Estimates, from a fitted model

Columns: ML-estimated index of refraction; ML-estimated thermal conductivity κ [W/(m K)]; ML-estimated volume per atom [Å³]; ML-estimated static dielectric constant; ML-estimated shear modulus [GPa]
Al3Bi3Sb2Cl12O8 | 1.85 1.05 22.0 10.6 15.0
H4CBr | 1.60 1.76 12.05 4.48 5.5
Rb2Mg2O12Se3 | 1.60 1.77 15.08 6.6 24.8
KPH2OF6 | 1.32 0.82 12.68 4.61 8.8
Ti2Sb3H12F11 | 1.81 1.57 12.42 10.0 8.5
Ca4TaAlO8 | 1.91 2.05 12.37 16.1 77
Sr(HO)2 | 1.58 8.1 11.96 8.1 19.6
Sr0.8Ba0.2ZrSO6 | 1.73 2.29 14.13 12.5 36.3
KBaF3 (space group Pnma, No. 62) | 1.42 1.92 20.1 8.9 18.8
Sr0.9Ag0.1S2 | 2.31 1.17 24.2 10.8 22.7
(NNa4)2Ni2(SO4)3 | 1.58 1.94 12.65 6.5 25.4
Li2H4WS6 | 2.04 1.71 18.91 5.9 6.6
Rb2PbF6 | 1.46 1.49 17.53 6.9 9.7
EuHg3Se2Cl4 | 2.19 0.497 27.4 12.6 11.6
Cs3K2S11 | 1.96 0.73 30.7 7.0 6.6
ReCO3 (space group R-3c, No. 167) | 2.18 8.0 10.86 8.8 51
WSe0.4S1.6 | 3.61 55 18.26 11.4 41.5
ClH4IO4 | 1.73 0.89 12.78 6.9 8.3
SiAg2S3 | 2.41 0.274 21.0 9.0 15.8
BaSi7As10 | 3.61 2.75 22.9 16.5 29.3
Rb3ZnBr5 | 1.64 0.65 35.7 5.5 6.6
Zn0.986S0.755Sb0.2538Sc0.0052 | 2.65 4.01 21.6 10.5 30.0
Sr5Fe2H12Ir2O18 | 1.94 1.57 10.44 11.8 29.2
Si8Pb5O21 (space group C2/c) | 1.85 2.35 14.16 11.7 38.8